Zr5MoRh4 (P4/mmm), (211) surface
functional: ML-r2SCAN
surface energy σ: 1.99 J/m2

HfSi2 on top of CdSe (000-1)
functional: ML-r2SCAN with HSE06 band edges
remark: this method failed a lab check
φBn: 0.11 eV

Ti3Pb2O8 (No. 12), substitutional aluminum on the titanium site
functional: an ML model of the study of a defect (r2SCAN+rVV10, against HSE06's band edges)
remark: further charges may be stable
ΔEf of the defect at midgap under optimal growth conditions for its formation: -0.21 eV

PbSnO3/Pb0.5Sr0.5SnO3 heterostructure on a (001) BaZr0.75Ti0.25O3 substrate
functional: an ML model of a dielectric-dependent hybrid with spin–orbit coupling
remark: this method failed a lab check
VBO (PbSnO3 relative to Sr0.5Pb0.5SnO3): 0.15 eV

Cu74P26 glass
functional: ML-r2SCAN
remark: a learned potential made the glass
ΔEf: 0.02 eV per atom

Ca3Si2Te2P6 (C2/c)
functional: ML-HSE06
clamped-ion dielectric permittivity ε(∞): 8.6

P31c Ge3N4(10-10) on P63/mmc MoTe2(0001)
functional: ML-r2SCAN+rVV10
remark: this method failed a lab check
work of separation W_sep: 0.57 J/m2

Cr4CuO12 (No. 5)
functional: ML-HSE06
estimated band gap: 1.61 eV

fcc Pd (100)/trigonal La2O3 (0001) interface
functional: ML-r2SCAN+rVV10 with HSE06 band edges
remark: this method failed a lab check
φBn: 2.86 eV

rock-salt KF (110) covered by trigonal CaZn2P2 (0001)
functional: ML-r2SCAN+rVV10
remark: this method failed a lab check
work of separation W_sep: 0.56 J/m2

NbHfLaO5 (No. 143)
functional: ML-r2SCAN
B0: 156 GPa

Os(0001) on TiSi-ended Ti5Si3(0001) (Mn5Si3 structure)
functional: ML-r2SCAN+rVV10
remark: this method failed a lab check
work of separation W_sep: 4.66 J/m2

CaSnTeSe (P4/nmm)
functional: ML-GW (G0W0 from r2SCAN)
estimated band gap: 0.83 eV

Ga3O7P (No. 160), substitutional silicon on the gallium site, in the growth that favours it most
functional: ML-r2SCAN with HSE06 band edges
remark: further charges may be stable
energy of defect formation with the Fermi level at the gap centre: 0.07 eV

amorphous As13Se79S8
functional: ML-r2SCAN+rVV10
remark: a learned potential made the glass
Young's modulus of elasticity: 12.1 GPa

Ti2Si5Ge4O20 (No. 4)
functional: ML-HSE06
estimated band gap: 2.88 eV